Surrogate-model predictions

With ML-estimated r2SCAN+rVV10, we obtain for ScPt3(110) on SnO2(110) (remark: this method failed a lab check: work of separation) an interfacial work of separation of 2 J m⁻². Calculations on Pnma SrSnO3(010) on P-4m2 AlInP2(100) [zincblende (110)] with ML-estimated r2SCAN+rVV10 yield an interfacial work of separation of 2.1 J m⁻².